Ni2Rh3V [#51], (001) facet by ML-r2SCAN → electron work function 4.83 eV